Machine-learning estimates, not calculations

ML-r2SCAN+rVV10 gives the Nb₃B₄(001)/RbHoSe₂(101̄1) interface (remark: this method failed a lab check: work of separation) a work of separation of 1.27 J/m².
ML-r2SCAN+rVV10 predicts that Pm-3m ScRh3(111) on Fm-3m Ag(100) has a work of separation of 2.78 J/m².
ML-r2SCAN+rVV10 predicts that the MoN(101̄1)/LaZn₅(101̄0) interface has a work of separation of 2.78 J/m².
ML-r2SCAN+rVV10 gives the ZrSi₂(010)/Zr(0001) interface a work of separation of 4.52 J/m².
ML-r2SCAN+rVV10 predicts that the Pt(110)/Ca₂SnO₄(101) interface (remark: this method failed a lab check: work of separation) has a work of separation of 1.73 J/m².
ML-r2SCAN+rVV10 gives the Nb(110)–Sb₂O₃(100) (valentinite type) interface (remark: this method failed a lab check: a work of adhesion's change between two substrates) a work of separation of 0.81 J/m².
ML-r2SCAN+rVV10 predicts that the As₂Te₃(001)/Bi₂O₂S(021) interface has a work of separation of 0.37 J/m².
ML-r2SCAN+rVV10 gives the BaZnOS(010)/CaUO₄(011̄2) interface a work of separation of 0.78 J/m².
ML-r2SCAN+rVV10 gives the PrHg(111)/SrHg(111) interface a work of separation of 2.01 J/m².
ML-r2SCAN+rVV10 predicts that the FeCo(110)/PbS(110) interface (remark: this method failed a lab check: work of separation) has a work of separation of 1.84 J/m².
ML-r2SCAN+rVV10 gives the LaNbO₄(221̄)/Zn₃Mo₂O₉(001) interface a work of separation of 1.19 J/m².
ML-r2SCAN+rVV10 gives the cubic CdSe(110)/Cs₂PtCl₆(110) interface a work of separation of 0.19 J/m².
ML-r2SCAN+rVV10 gives the HfN(100)/MnGa(001) interface a work of separation of 2.62 J/m².
ML-r2SCAN+rVV10 gives the V₃Sn(100)/TmMg(110) interface a work of separation of 2.76 J/m².
ML-r2SCAN+rVV10 predicts that the NbAu₂(101̄1)/Al(100) interface has a work of separation of 3.04 J/m².
ML-r2SCAN+rVV10 predicts that Fm-3m Ar(111) on F-43m BN(110) has a work of separation of 0.21 J/m².
ML-r2SCAN+rVV10 gives the Tl(0001)–B-terminated Mo₂B(001) (CuAl2 type) interface (remark: this method has passed no lab check, and failed one on pairs that react) a work of separation of 1.58 J/m².
ML-r2SCAN+rVV10 predicts that the AlTi₄N₃(0001)/LuMg(100) interface has a work of separation of 3.05 J/m².
ML-r2SCAN+rVV10 predicts that the AgInTe₂(001)/Ge(100) interface has a work of separation of 1.14 J/m².
ML-r2SCAN+rVV10 predicts that the AlInP₂(100) [zincblende (110)]/trigonal Si₃N₄(101̄0) interface has a work of separation of 2.14 J/m².
ML-r2SCAN+rVV10 gives the Nb₃Au(100)/ZnO(101̄0) interface (remark: this method failed a lab check: work of separation) a work of separation of 2.91 J/m².
ML-r2SCAN+rVV10 gives the Ag₂BaS₂(0001)/Sb₂Te₂Se(0001) interface a work of separation of 0.59 J/m².
ML-r2SCAN+rVV10 gives the Ag₂O₃(010)/CaMoO₄(001) interface a work of separation of 1.07 J/m².
ML-r2SCAN+rVV10 gives the GaSb(100)/LiAlGe(110) interface a work of separation of 0.81 J/m².
ML-r2SCAN+rVV10 gives the LaRh₂(111)/NaF(100) interface (remark: this method failed a lab check: work of separation) a work of separation of 0.48 J/m².
ML-r2SCAN+rVV10 gives the ZrW₂(100)/GaSb(100) interface (remark: this method failed a lab check: work of separation) a work of separation of 3.23 J/m².
ML-r2SCAN+rVV10 gives the MnSb(101̄1)/Ni(111) interface a work of separation of 3.05 J/m².
ML-r2SCAN+rVV10 predicts that the B₁₃C₂(011̄2)/Cu₃VSe₄(110) interface (remark: this method failed a lab check: work of separation) has a work of separation of 1.36 J/m².
ML-r2SCAN+rVV10 predicts that the Ti₂AlC(0001)/MgB₂(0001) interface has a work of separation of 8.27 J/m².
ML-r2SCAN+rVV10 gives the NdMg₂(111)/PdCu₃(111) interface a work of separation of 2.69 J/m².
ML-r2SCAN+rVV10 gives the NbAs(001)/KHoS₂(0001) interface (remark: this method failed a lab check: work of separation) a work of separation of 0.33 J/m².
ML-r2SCAN+rVV10 predicts that P42/mnm IrO2(101) on C2/c CaAl4O7(100) (remark: this method failed a lab check: work of separation) has a work of separation of 1.49 J/m².